Estimates, from a fitted model

For each compound: ML-estimated highest optical mode frequency [THz]; ML-estimated Debye temperature [kelvin]; ML-estimated volume per atom [Å³]; ML-estimated thermal conductivity [W/(m K)]
VC0.87N0.13 23.4 835 9.38 23
K2MnZnCr6S12 12.2 327 19.41 2.3
Cs2BeCl4 15.6 150 31.5 0.71
Zn5VO6 18.4 428 11.71 8
TiAl2Br8 12.4 129 31.3 0.9
SiNi5 10.8 453 10.85 27
BaZnCu2O4 18.4 327 14.47 3.1
Ba2CoClO3 17.7 273 18.13 1.6
YS0.01Se0.99F 10.9 305 21.5 4.0
Sn2SeI2 4.67 144 33.9 0.50
Tl3As2Cl9 10.0 146 28.5 0.45
NaYNb8Si2S18 15.0 342 19.35 1.7
Rb3NbS8 14.8 192 27.3 0.9
GdAs0.95P0.05O4 26.8 414 13.28 6.6
Ni4Ta2O9 24.3 492 10.49 4.9
Ga4Co3As6O24 29.1 406 12.43 3.4